{"compound": "CaMg2S3", "space_group": "P-3m1", "system": "(01-11) surface, from the bulk band edges", "method": "ML-hybrid DFT (HSE06)", "ionization energy [eV]": 5.5}
{"compound": "AgTiS2", "space_group": "P6_3/mmc", "system": "(21-30) facet", "method": "ML-DFT (r2SCAN)", "surface energy [J/m²]": 0.5}
{"compound": "Tl2HgSiTe2S2", "space_group": "C2", "method": "ML-r2SCAN+rVV10", "mean lattice thermal conductivity with one isotope of each element at 300 K by the Boltzmann equation in r2SCAN [W/(m K)]": 0.3}
{"compound": "Bi3Mg2Ta3O14", "space_group": "R-3m", "method": "ML-DFT (r2SCAN)", "shear modulus [GPa]": 88}
{"compound": "NiGaF5", "space_group": "C2/c", "method": "ML-r2SCAN+U+rVV10", "electron effective mass [electron masses]": 4}
{"compound": "Mo5O", "space_group": "C2/c", "method": "ML-DFT (r2SCAN)", "predicted band gap [eV]": 0.0}
{"compound": "Ho2HfO5", "space_group": "Cmcm", "method": "ML-DFT (r2SCAN)", "remark": "without LO-TO splitting", "highest zone-center phonon [cm⁻¹]": 713}
{"compound": "a-ZrHfON (25.9 at.% Zr, 11.6 at.% Hf, 37.5 at.% O and 25 at.% N)", "method": "ML-r2SCAN with HSE06's shift", "remark": "a learned potential made the glass; this method failed a lab check", "predicted Tauc gap [eV]": 3.2}
{"compound": "Po2Te", "space_group": "P3112", "method": "ML-r2SCAN+rVV10", "formation energy [eV per atom]": 0.0}
{"compound": "CaPd6NiS8", "space_group": "Pm-3", "system": "(100) facet", "method": "ML-RPBE", "adsorption energy of O by RPBE [eV]": 1.1}
{"compound": "amorphous Ta47S29In24 oxide", "method": "ML-r2SCAN+rVV10", "remark": "a learned potential made the glass", "Young's modulus [GPa]": 70}
{"compound": "CH7PO", "space_group": "Pbca", "method": "ML-r2SCAN+rVV10", "formation energy [eV per atom]": -0.4}